Predictions of a model fitted to DFT for known or invented materials (not first-principles results):

formula  method  remark  result
a-HfO$_2$/Lu$_3$Ca interface  ML-r2SCAN  a learned potential made the glass; this method failed a lab check  gate electrode EWF 3.25 eV
Td-WTe$_2$/single-layer GaSe contact  ML-r2SCAN+rVV10  -  ideal work of separation (unrelaxed) 0.23 J m-2